- Pt(111) on W2C(111) (ζ-Fe2N structure): ML-r2SCAN+rVV10 (remark: this method failed a lab check) work of interfacial separation per unit area 4.24 J/m^2
- Rh(001) on VN(110) (rock salt structure): ML-r2SCAN+rVV10 (remark: this method failed a lab check) work of interfacial separation per unit area 4.17 J/m^2
- Sb(0001) on Mg-ended MgB2(0001) (aluminium diboride structure): ML-r2SCAN+rVV10 (remark: this method failed a lab check) work of interfacial separation per unit area 0.91 J/m^2
- Hf(0001) on ZrSiO4(101) (zircon structure): ML-r2SCAN+rVV10 (remark: this method failed a lab check) work of interfacial separation per unit area 2.06 J/m^2
- TiAl(101) on B2O3(01−11) (trigonal boria structure): ML-r2SCAN+rVV10 (remark: this method failed a lab check) work of interfacial separation per unit area 0.57 J/m^2
- Cu(111) on YF3(001) (β-YF3 structure): ML-r2SCAN+rVV10 (remark: this method failed a lab check) work of interfacial separation per unit area 0.59 J/m^2
- Re(0001) on Nb2O5(110) (B-type pentoxide structure): ML-r2SCAN+rVV10 (remark: this method failed a lab check) work of interfacial separation per unit area 1.48 J/m^2
- In(101) on YF3(010) (β-YF3 structure): ML-r2SCAN+rVV10 (remark: this method failed a lab check) work of interfacial separation per unit area 0.27 J/m^2
- Au(001) on YVO4(100) (zircon structure): ML-r2SCAN+rVV10 (remark: this method failed a lab check) work of interfacial separation per unit area 0.60 J/m^2
- Al3Sc(111) on Mo2N(101) (anti-anatase structure): ML-r2SCAN+rVV10 (remark: this method failed a lab check) work of interfacial separation per unit area 3.28 J/m^2
- Sb(0001) on Ta2B(101) (CuAl2 structure): ML-r2SCAN+rVV10 (remark: this method failed a lab check) work of interfacial separation per unit area 2.34 J/m^2
- Fe(110) on Nb-ended NbB2(0001) (aluminium diboride structure): ML-r2SCAN+rVV10 (remark: this method failed a lab check) work of interfacial separation per unit area 5.21 J/m^2
- Cu3Au(111) on AlN(11−20) (wurtzite structure): ML-r2SCAN+rVV10 (remark: this method failed a lab check) work of interfacial separation per unit area 1.70 J/m^2
- Al3Sc(111) on B-ended Mo2B(001) (CuAl2 structure): ML-r2SCAN+rVV10 (remark: this method failed a lab check) work of interfacial separation per unit area 3.34 J/m^2
- Sb(0001) on Al-ended AlB2(10−14) (aluminium diboride structure): ML-r2SCAN+rVV10 (remark: this method failed a lab check) work of interfacial separation per unit area 0.78 J/m^2
- CuZn(110) on Al-ended Ti2AlN(0001) (211 MAX structure): ML-r2SCAN+rVV10 (remark: this method failed a lab check) work of interfacial separation per unit area 2.78 J/m^2
- Sc(0001) on ZrC(110) (rock salt structure): ML-r2SCAN+rVV10 (remark: this method failed a lab check) work of interfacial separation per unit area 4.51 J/m^2
- K(110) on ZnWO4(010) (wolframite structure): ML-r2SCAN+rVV10 (remark: this method failed a lab check) work of interfacial separation per unit area 0.76 J/m^2
- Cd(0001) on Mo-ended MoC(0001) (tungsten carbide structure): ML-r2SCAN+rVV10 (remark: this method failed a lab check) work of interfacial separation per unit area 2.54 J/m^2
- Tl(0001) on TeO2(101) (paratellurite structure): ML-r2SCAN+rVV10 (remark: this method failed a lab check) work of interfacial separation per unit area 0.44 J/m^2
- Sb(0001) on ScPO4(100) (zircon structure): ML-r2SCAN+rVV10 (remark: this method failed a lab check) work of interfacial separation per unit area 0.29 J/m^2
- Ag(111) on Ta2Si(101) (CuAl2 structure): ML-r2SCAN+rVV10 (remark: this method failed a lab check) work of interfacial separation per unit area 2.65 J/m^2
- CoAl(110) on MoB(110) (α-MoB structure): ML-r2SCAN+rVV10 (remark: this method failed a lab check) work of interfacial separation per unit area 3.81 J/m^2
- Al3Sc(111) on ZrO2(100) (polar orthorhombic hafnia structure): ML-r2SCAN+rVV10 (remark: this method failed a lab check) work of interfacial separation per unit area 1.48 J/m^2